{"compound": "Pt8In2P", "space_group": "Imma, #74", "method": "ML-DFT (r2SCAN)", "ε_2 at 3 eV excluding the intraband (Drude) term": 13.5}
{"compound": "HfSc15Sb9As7", "space_group": "Pnma, #62", "method": "ML-DFT (r2SCAN)", "ε_2 at 3 eV excluding the intraband (Drude) term": 13.7}
{"compound": "Bi2AsS", "space_group": "R-3m, #166", "method": "ML-r²SCAN+rVV10", "ε_2 at 3 eV excluding the intraband (Drude) term": 10.2}
{"compound": "HoPt4", "space_group": "Cmmm, #65", "method": "ML-DFT (r2SCAN)", "ε_2 at 3 eV excluding the intraband (Drude) term": 15.2}
{"compound": "Ni8Al2Sb", "space_group": "C2/m", "method": "ML-DFT (r2SCAN)", "ε_2 at 3 eV excluding the intraband (Drude) term": 8.6}
{"compound": "Dy3ZrCo16Sb48", "space_group": "R-3m", "method": "ML-DFT (r2SCAN)", "ε_2 at 3 eV excluding the intraband (Drude) term": 24.3}
{"compound": "Ca2YCu2Ga7", "space_group": "R-3m", "method": "ML-DFT (r2SCAN)", "ε_2 at 3 eV excluding the intraband (Drude) term": 15.7}
{"compound": "Y2ScTaC4", "space_group": "P2/m, #10", "method": "ML-DFT (r2SCAN)", "ε_2 at 3 eV excluding the intraband (Drude) term": 7.04}
{"compound": "Sc2Pd3In", "space_group": "P-3m1, #164", "method": "ML-DFT (r2SCAN)", "ε_2 at 3 eV excluding the intraband (Drude) term": 7.9}
{"compound": "Ca4PdAg", "space_group": "I4/m, #87", "method": "ML-DFT (r2SCAN)", "ε_2 at 3 eV excluding the intraband (Drude) term": 2.61}
{"compound": "YZrSi", "space_group": "P4/nmm, #129", "method": "ML-DFT (r2SCAN)", "ε_2 at 3 eV excluding the intraband (Drude) term": 13.6}
{"compound": "Mg3AgCu2", "space_group": "P4/mmm", "method": "ML-DFT (r2SCAN)", "ε_2 at 3 eV excluding the intraband (Drude) term": 4.27}